compound	symmetry	case	functional	ionization potential [eV]
tetragonal Ag2ZnSnTe4(121)	I-4, tetragonal	-	ML-r2SCAN+rVV10	5.30
rhombohedral Sb2Zn3(0001)	R-3m, rhombohedral	-	ML-r2SCAN+rVV10	4.52
trigonal MnCrNbO6(11-22)	P312, trigonal	-	ML-r2SCAN meta-GGA	6.27
Mg2CdS3	Fdd2	(101) surface	ML-r2SCAN meta-GGA	6.54